## orthorhombic V₃La₄Ba₃Te₂Se₉ (Immm, No. 71)
ML-r2SCAN results
bare plasma frequency ωpl: 1.17 eV

## (101̄4) rhombohedral ordered CaSe₀.₅S₀.₅ surface (R3̄m, No. 166), from the bulk band edges
ML-r2SCAN results
ionization energy: 4.92 eV

## rhombohedral TaK₃Te₃S (R3m, No. 160)
ML-r²SCAN and r²SCAN+rVV10 results
static relative permittivity: 7.0

## monoclinic Cr₂SiGeB₂O₉ (C2, No. 5), neutral O vacancy, oxygen chemical potential at its upper limit
ML-r2SCAN results
E_form: 4.74 eV

## hexagonal NiZnO₂ (P6₃/m, No. 176), temp. 300 K
ML-r²SCAN+U results
phonon thermal conductivity of the isotopically pure crystal: 21.1 W m⁻¹ K⁻¹

## orthorhombic Tc₈Ta₇ScN₈ (Cmmm, No. 65)
ML-r²SCAN, quasi-harmonic to first order results
mean linear thermal expansion coefficient at 300 K from r2SCAN: 5.7 10⁻⁶/K

## rhombohedral C₉H₁₃ClN₂O₂ (R3, No. 146)
ML-DD-r²SCANH with spin-orbit coupling results
estimated VBM–CBM gap: 6.72 eV

## Mg3GeTe4 (I-42m), (102) surface, from the bulk band edges
ML-HSE06 results
ionization energy: 5.39 eV

## PHf–a-HfO₂ interface
ML-r2SCAN results
remark: a learned potential made the glass; this method failed a lab check
effective work function: 3.60 eV

## SrAg16In15Se16S15At (P1)
ML-HSEsol results
E_f: -0.56 eV atom⁻¹

## Nb₂O₅-PbO-TeO₂-ZrO₂ glass (molar ratio 24.2:34.8:29.8:11.2)
ML-r²SCAN+rVV10 results
remark: a learned potential made the glass
tensile modulus: 49.4 GPa

## Ta₄₄Y₃₂Se₂₄ glass
ML-r²SCAN+rVV10 results
remark: a learned potential made the glass
tensile modulus: 80 GPa

## V(110) on CaWO4(001) (scheelite structure)
ML-r²SCAN+rVV10 with HSE06 band edges results
n-SBH: 1.13 eV

## orthorhombic HfGe₃O₈ (Pmma, No. 51)
ML-HSE06 results
estimated VBM–CBM gap: 3.73 eV

## tetragonal Fe₃SO₂ (I4̄, No. 82)
ML-r2SCAN results
estimated VBM–CBM gap: 0.12 eV

## orthorhombic InGe₄N₆ (Cmcm, No. 63), neutral N vacancy, nitrogen chemical potential at its upper limit
ML-r2SCAN results
E_form: 0.84 eV